Estimates, from a fitted model

Columns: ML-estimated band-gap energy [eV]; ML-estimated hardness H [GPa]
Cd$_3$Li$_2$O$_{12}$S$_{0.06}$Se$_{3.94}$ is 4.9, 2.34
Na$_2$Mo(Br$_2$O$_7$)$_2$ is 3.4, 1.90
In$_{0.5}$Ge$_{0.5}$Te is 0.56, 1.28
Cu2Fe0.98Mn0.02SnSe4 is 1.1, 2.25
S0.9W0.1O3 is 4.1, 2.47
AgPO$_2$ is 3.7, 2.76
Na3Sb2AuSe6 is 1.4, 0.80
GaAs$_{0.25}$Sb$_{0.75}$ is 0.66, 4.80
Zn$_{0.7}$S$_{0.9}$Ga$_{0.1}$P$_{0.3}$ is 2.4, 4.04
Ba$_2$Sb$_7$FO$_{14}$ is 3.2, 3.73
Ge$_{0.2}$S$_{0.1}$Pb$_{0.9}$Se$_{0.8}$ is 0.58, 0.87
LiScC$_2$S$_5$ is 2.4, 1.90
Sc$_{0.995}$Eu$_{0.005}$VO$_4$ is 3.5, 8.0
GdCr$_3$Cd$_4$Te$_{10}$ is 0.43, 1.75
Bi$_2$Br$_4$O$_{13}$ is 3.9, 1.97
Cd0.99Hg0.01S is 2.4, 1.11